Estimated by a model fitted to DFT

When a Se–Zn defect pair (Se<sub>O</sub>–Zn<sub>Al</sub>) in alpha-alumina (space group #167) is calculated with estimated HSE06 (remark: shallow levels aren't counted), the (-/0) charge transition level above the VBM is 2.63 eV.
When a Mn–Si defect pair (Mn<sub>Zn</sub>–Si<sub>O</sub>) in zinc oxide is calculated with estimated HSE06 (remark: shallow levels aren't counted), the (2+/4+) charge transition level above the VBM is 0.37 eV.